Learned estimates of DFT results for real and hypothetical materials (not calculations).

formula & symmetry & method & ρλ figure of merit along the worst transport axis [×10⁻¹⁶ Ω m²] \\
\hline
Ti-Pt-Al compound Ti$_2$PtAl$_3$ & P6$_3$/mmc & ML-DFT-r2SCAN & 31.3 \\